Approximate values from a learned model for materials that may not exist:

Compound & Method & Electron barrier [eV] \\
\hline
CuAu(101) on BaO(110) (rock salt structure) & ML-r²SCAN+rVV10 with HSE06 band edges & 1.22 \\
Na(110)/rutile-type GeO2(110) & ML-r²SCAN+rVV10 with HSE06 band edges & 0.19 \\